Estimated by a model fitted to DFT

surrogate r2SCAN+rVV10 run on body-centered cubic vanadium(100) grown on antifluorite dirhodium phosphide (111) finished: work per unit area to separate the interface into two free surfaces = 3.99 J m-2
surrogate r2SCAN+rVV10 run on monoclinic Pd7Se2(001) grown on face-centered cubic thorium(100) finished: work per unit area to separate the interface into two free surfaces = 4.08 J m-2
surrogate r2SCAN+rVV10 run on I41md TaAs(103) on R-3m YOF(0001) (remark: this method failed a lab check: work of separation) finished: work per unit area to separate the interface into two free surfaces = 0.48 J m-2
surrogate r2SCAN+rVV10 run on monoclinic zirconium tritelluride (001) grown on tetragonal zinc tin arsenide (110) (remark: this method failed a lab check: work of separation) finished: work per unit area to separate the interface into two free surfaces = 0.38 J m-2
surrogate r2SCAN+rVV10 run on I41/amd ScVO4(100) on P-3m1 AgScSe2(10-10) finished: work per unit area to separate the interface into two free surfaces = 0.45 J m-2
surrogate r2SCAN+rVV10 run on anti-ThCr2Si2-type Gd2BiO2(101) grown on t-ZrO2(001) (remark: this method failed a lab check: work of separation) finished: work per unit area to separate the interface into two free surfaces = 1.58 J m-2
surrogate r2SCAN+rVV10 run on Pm-3m TbMg(100) on P6/mmm LaZn5(0001) finished: work per unit area to separate the interface into two free surfaces = 2.65 J m-2
surrogate r2SCAN+rVV10 run on α-Tl(10-11) grown on tetragonal VNi3(101) finished: work per unit area to separate the interface into two free surfaces = 2.65 J m-2
surrogate r2SCAN+rVV10 run on ruthenium aluminide (110) bonded to lanthanum oxyorthosilicate (100) (X1 oxyorthosilicate structure) (remark: this method failed a lab check: a work of adhesion's change between two substrates) finished: reversible work per unit area to separate the interface into two free surfaces = 1.12 J m-2
surrogate r2SCAN+rVV10 run on hexagonal magnesium(10-11) grown on cubic tetrairon nitride (100) finished: work per unit area to separate the interface into two free surfaces = 2.41 J m-2
surrogate r2SCAN+rVV10 run on CsCl-type TiRe(110) grown on cubic cesium lead fluoride (100) (remark: this method failed a lab check: work of separation) finished: work per unit area to separate the interface into two free surfaces = 1.37 J m-2
surrogate r2SCAN+rVV10 run on full-Heusler Co2MnSn(100) grown on orthorhombic antimony selenide (101) (remark: this method failed a lab check: work of separation) finished: work per unit area to separate the interface into two free surfaces = 2.24 J m-2
surrogate r2SCAN+rVV10 run on Pnma Ca2SiO4(010) on P3221 SiO2(10-10) finished: work per unit area to separate the interface into two free surfaces = 3.03 J m-2
surrogate r2SCAN+rVV10 run on tetragonal AlGaAs2(100) [zincblende (110)] grown on orthorhombic RbO(001) finished: work per unit area to separate the interface into two free surfaces = 0.43 J m-2
surrogate r2SCAN+rVV10 run on tetragonal TaMoN(001) grown on tetragonal Rb2HgO2(001) (remark: this method failed a lab check: work of separation) finished: work per unit area to separate the interface into two free surfaces = 0.34 J m-2
surrogate r2SCAN+rVV10 run on Mn5Si3-type pentatitanium trisilicide (10-11) grown on orthorhombic dinickel silicide (101) finished: work per unit area to separate the interface into two free surfaces = 4.38 J m-2
surrogate r2SCAN+rVV10 run on face-centered cubic gold(111) grown on TiAl3-type NbGa3(001) finished: work per unit area to separate the interface into two free surfaces = 2.58 J m-2
surrogate r2SCAN+rVV10 run on tetragonal iron platinum (101) grown on orthorhombic zinc monoarsenide (010) (remark: this method failed a lab check: work of separation) finished: work per unit area to separate the interface into two free surfaces = 1.93 J m-2
surrogate r2SCAN+rVV10 run on I4/mcm Fe2B(001) on P4/nmm BiOF(001) (remark: this method failed a lab check: work of separation) finished: work per unit area to separate the interface into two free surfaces = 1.18 J m-2
surrogate r2SCAN+rVV10 run on lead(001) bonded to Mo-ended trimolybdenum silicide (001) (A15 structure) (remark: this method has passed no lab check, and failed one on pairs that react) finished: reversible work per unit area to separate the interface into two free surfaces = 1.98 J m-2
surrogate r2SCAN+rVV10 run on L12 ScRh3(100) grown on rhombohedral KLaO2(0001) (remark: this method failed a lab check: work of separation) finished: work per unit area to separate the interface into two free surfaces = 0.61 J m-2
surrogate r2SCAN+rVV10 run on rhombohedral KErS2(10-14) grown on tetragonal lanthanum oxytelluride (103) finished: work per unit area to separate the interface into two free surfaces = 1.08 J m-2
surrogate r2SCAN+rVV10 run on monoclinic lutetium niobate (22-1) grown on trigonal platinum disulfide (0001) finished: work per unit area to separate the interface into two free surfaces = 0.51 J m-2
surrogate r2SCAN+rVV10 run on rhombohedral nickel(II) sulfide (02-21) grown on body-centered cubic tantalum(110) finished: work per unit area to separate the interface into two free surfaces = 4.17 J m-2